Compound	Space group	Theory	Static relative permittivity
Tl2Mg2O3	No. 166	ML-r2SCAN	24.0
Li2Al6Cd7MoO20	No. 36	ML-r2SCAN	9.8
K3Ba7Sr2Sb7	No. 139	ML-r²SCAN and r²SCAN+rVV10	19.0
GaPO4	No. 20	ML-PBE0	4.79
Y17CoZr6O36	No. 161	ML-r2SCAN	17.7
BGaP2	No. 160	ML-r2SCAN	10.7
Ba2Sr2BiAsO	I4mm	ML-r²SCAN and r²SCAN+rVV10	23.5
CsRb2GeF7	No. 127	ML-HSE06	7.6
Nd2NiMnO6	No. 2	ML-r²SCAN+U and HSE06	19.3
BaFe2S4	No. 125	ML-r2SCAN	10.4
CaB4O6F2	P-1	ML-r2SCAN	4.84
BaZnOTe	No. 63	ML-r²SCAN+U+rVV10 and HSE06	15.7
KLiPO3F·H2O	No. 14	ML-r2SCAN	5.32
Lu2Te3	No. 12	ML-r²SCAN and r²SCAN+rVV10	17.0
Na9UPa2Pb6S18	C2/m	ML-r²SCAN and r²SCAN+rVV10	25.3
Ba3InAsP2	No. 64	ML-r2SCAN	22.1